Machine-learning estimates, not calculations

| Compound | Method | Remark | W_sep [J/m^2] |
|---|---|---|---|
| rhombohedral Ti₈C₅(01-12) on top of cubic RuSe₂(100) | ML-r2SCAN+rVV10 | this method failed a lab check: work of separation | 2.35 |
| orthorhombic AlGaN₂(010) [wurtzite (10-10)] on top of monoclinic Ba₃P₁₄(010) | ML-r2SCAN+rVV10 | - | 0.98 |
| TaN(10-10) (P-6m2) on top of cubic ThO₂(111) | ML-r2SCAN+rVV10 | this method failed a lab check: work of separation | 1 |
| orthorhombic MgSiN₂(120) on top of hexagonal AlN(10-10) | ML-r2SCAN+rVV10 | - | 4.74 |
| cubic TbZn(110) on top of cubic MgS(100) | ML-r2SCAN+rVV10 | this method failed a lab check: work of separation | 1 |
| Pm-3m ScRh3(100) on F-43m BN(100) | ML-r2SCAN+rVV10 | this method failed a lab check: work of separation | 3.47 |
| cubic LuIr₂(100) on top of cubic LaS(100) | ML-r2SCAN+rVV10 | - | 2.13 |
| hexagonal NbSi₂(10-11) on top of orthorhombic ScSi(001) | ML-r2SCAN+rVV10 | - | 2.27 |
| cubic MgAg(111) on top of hexagonal TaSi₂(0001) | ML-r2SCAN+rVV10 | - | 2.46 |
| cubic ScPd₃(111) on top of cubic Ta(110) | ML-r2SCAN+rVV10 | - | 4.26 |
| hexagonal Zr(10-10) on top of orthorhombic HfSi(110) | ML-r2SCAN+rVV10 | - | 3.39 |
| cubic Co₂MnSi(110) on top of orthorhombic BiTaO₄(010) | ML-r2SCAN+rVV10 | this method failed a lab check: work of separation | 0.74 |
| P6/mmm FeSn(10-10) on P-62m TaN(10-10) | ML-r2SCAN+rVV10 | - | 2.9 |
| orthorhombic TaB(010) on top of tetragonal CrO₂(101) | ML-r2SCAN+rVV10 | - | 4.3 |
| hexagonal ThNi₂(0001) on top of hexagonal YSi₂(10-10) | ML-r2SCAN+rVV10 | - | 4.29 |
| hexagonal MnBi(10-10) on top of rhombohedral CuInO₂(01-12) | ML-r2SCAN+rVV10 | this method failed a lab check: work of separation | 1.05 |